Surrogate-model predictions.

The (110) face of Hf$_3$ZrPd$_{12}$ (P4/mmm) was studied in ML-DFT (r2SCAN), where its workfunction equals 4.2 eV.

Within ML-DFT (r2SCAN), AgHf(BO3)2 (C2/c) is found to have an effective mass of holes of 5 mₑ.

KTaO3/BiAl0.25Sc0.75O3 on a (001) SrTiO3 substrate was studied in an ML model of a dielectric-dependent hybrid + SOC (remark: this method failed a lab check), where its conduction band offset (BiAl$_{0.25}$Sc$_{0.75}$O$_3$ relative to KTaO$_3$) equals 0.6 eV.

the InGaAs (12.5% In)/InAlAs (6.25% In) heterojunction, (001) orientation, at the in-plane lattice constant of GaAs was studied in ML-HSE06 + SOC (remark: this method failed a lab check), where its conduction band offset (In$_{0.0625}$Al$_{0.9375}$As relative to In$_{0.125}$Ga$_{0.875}$As) equals 0.3 eV.

Within ML-DFT (r2SCAN), PtGa$_2$ (Pnnm) is found to have an electrical resistivity at 300 K of 17 micro-ohm cm.

Within ML-r2SCAN+U, Gd$_3$Cr$_2$InTe$_3$O$_{18}$ (C2/c) is found to have a m$_e$* of 11 mₑ.

NaTmO2 (P63/mmc) was studied in ML-DFT (r2SCAN), where its electronic dielectric permittivity ε$_{el}$ (r2SCAN meta-GGA) equals 3.3.

Within ML-DFT (r2SCAN), LaGaTeO$_6$ (P$\bar{3}$1c) (remark: without LO-TO splitting) is found to have a highest optical phonon frequency at Γ of 733 cm⁻¹.

Within ML-RPBE, the (10$\bar{1}$1) face of RbTa$_5$AlFe$_2$P$_4$ (P3) is found to have a DFT (RPBE) adsorption energy for H* of -0.7 eV.

CsGe$_2$SiP$_3$ (C2/m) was studied in ML-r2SCAN+rVV10, where its effective mass of holes equals 1.1 mₑ.

Within ML-hybrid DFT (HSE06), Al$_2$Cu$_2$Sn$_4$Se$_5$S$_6$ (Cmm2) is found to have an estimated bandgap energy of 0.4 eV.

Within ML-r2SCAN+rVV10 with HSE06 band edges, Pm-3m K3OI(100) on Pnma YCuS2(001) is found to have a valence band offset (K$_3$OI relative to YCuS$_2$) of 0.3 eV.

the InAlSb (6.25% In)/AlSb heterojunction, (001) orientation, at the in-plane lattice constant of GaSb was studied in ML-HSE06 + SOC (remark: this method failed a lab check), where its conduction band offset (AlSb relative to In$_{0.0625}$Al$_{0.9375}$Sb) equals 0.0 eV.

Within ML-DFT (r2SCAN), the (001) face of AuIOSe$_2$ (C2/m) is found to have a workfunction of 5.4 eV.

the InAsP (56.25% P)/ZnCdSe (43.75% Zn) heterojunction, (001) orientation, at the in-plane lattice constant of ZnTe was studied in ML-HSE06 + SOC (remark: this method failed a lab check), where its valence band offset (InAs$_{0.4375}$P$_{0.5625}$ relative to Zn$_{0.4375}$Cd$_{0.5625}$Se) equals 0.6 eV.

Within ML-hybrid DFT (HSE06), the V$_{\mathrm{Cd}}$ defect in CdAl$_2$Se$_4$ (I$\bar{4}$) (remark: further charges may be stable) is found to have an E(0/-1) - E$_{VBM}$ of 0.9 eV.

KCa2Zr2Nb6N11 (R-3m) was studied in ML-DFT (r2SCAN), where its B$_0$ equals 219 GPa.

a Re$_3$B/AlGaN$_2$(000$\bar{1}$) Schottky contact was studied in ML-r2SCAN with HSE06 band edges (remark: this method failed a lab check), where its n-SBH equals 1.5 eV.

Within ML-DFT (r2SCAN), BiCu$_2$Au$_2$ (P$\bar{1}$) is found to have a ΔE$_f$ of 0.1 eV/atom.

Within ML-DFT (r2SCAN), Ag$_6$RhF$_{12}$ (R$\bar{3}$) is found to have a ħω_p of 0.6 eV.

The (10$\bar{1}$0) face of Ce$_3$Ga$_2$Sn$_3$ (P$\bar{6}$2m) was studied in ML-DFT (r2SCAN), where its E$_{surf}$ equals 0.9 J/m^2.

BiAgTeSe (R$\bar{3}$m) was studied in ML-r2SCAN+rVV10, where its effective mass of holes equals 0.8 mₑ.

Within ML-r2SCAN+rVV10, InPaI$_6$ (C2/m) (temp. 300 K) is found to have a k$_L$ (no isotope scattering) of 0.4 W/(m K).

Within ML-r2SCAN with HSE06 band edges, the Ti$_{\mathrm{i}}$ defect in BaTi$_4$O$_9$ (P$\bar{6}$c2) (remark: further charges may be stable) is found to have an E(+1/0) - E$_{VBM}$ of 3.9 eV.

Within ML-DFT (r2SCAN), RaAgPdF$_6$ (P1) (remark: without LO-TO splitting) is found to have a highest optical phonon frequency at Γ of 528 cm⁻¹.

CrHgAs2 (chromium mercury arsenide) (Pmn21) was studied in ML-DFT (r2SCAN), where its ħω_p equals 3.2 eV.

Zr$_2$TiBN$_5$ (Cmcm) was studied in ML-DFT (r2SCAN), where its ħω_p equals 1.7 eV.

Within ML-DFT (r2SCAN), an Y$_3$Nb gate electrode on a-HfO$_2$ (remark: a learned potential made the glass) is found to have a work per unit area to separate the interface without relaxation of 3.8 J/m^2.

SrSnBr$_6$ (Pmma) was studied in ML-hybrid DFT (HSE06), where its clamped-ion dielectric permittivity ε(∞) equals 3.6.

Within ML-r2SCAN+rVV10 with HSE06 band edges, the CdS(111)A (F$\bar{4}$3m)/Ca$_2$AsI(0001) (R$\bar{3}$m) heterojunction is found to have a valence band offset (CdS relative to Ca$_2$AsI) of -1.6 eV.

Ni(111) on Ti-ended Ti5Si3(0001) (Mn5Si3 structure) was studied in ML-r2SCAN+rVV10 (remark: this method failed a lab check), where its work of separation W$_{sep}$ equals 4.2 J/m^2.

Ti6CaIn2 (P-62m) was studied in ML-DFT (r2SCAN), where its ΔE$_f$ equals -0.1 eV/atom.